Crystal & Space group & System & Theory & Remark & Ionization potential (IP) [eV] \\
\hline
monoclinic TmSc$_3$Al$_4$C$_2$O$_8$(111) surface & P2$_1$/m, #11 & from the bulk band edges & ML-HSE & 4f levels left out & 4.44 \\
(21$\bar{3}$0)-oriented WB$_{3}$As$_{5}$ surface & P6$_{3}$mc & from the bulk band edges & ML-HSE & - & 4.93 \\
barium metaniobate (BaNb$_{2}$O$_{6}$) & C2/m & (010)-oriented surface, from the bulk band edges & ML-HSE & - & 7.37 \\
(20$\bar{1}$)-oriented Gd$_{2}$Te$_{4}$O$_{11}$ surface & C2/c & from the bulk band edges & ML-HSE & - & 6.77 \\
PbSnTe2 & R-3m & (0001) surface, from the bulk band edges & ML-HSE & - & 4.05 \\
(100)-oriented Zn$_{2}$Ge$_{2}$SbP$_{3}$ surface & C2 & from the bulk band edges & ML-HSE & - & 5.28 \\
(10$\bar{1}$)-oriented PdCa$_{7}$SrO$_{12}$ surface & C2/m & from the bulk band edges & ML-r²SCAN & - & 4.54 \\
KClO3 & Pnma & (010) surface, from the bulk band edges & ML-r²SCAN & - & 7.12 \\
K2Ra2BaO4 & R-3m & (11-26) surface, from the bulk band edges & ML-r²SCAN & - & 2.43 \\
BaCrAs2O7 & R3 & (0001) surface, from the bulk band edges & ML-r2SCAN+U & - & 3.45 \\
(001)-oriented Sc$_{2}$Ba$_{3}$O$_{6}$ surface & I4/mmm & from the bulk band edges & ML-HSE & - & 4.78 \\
(100)-oriented Ba$_{5}$SiGeSe$_{7}$S surface & P2 & from the bulk band edges & ML-HSE & - & 4.67 \\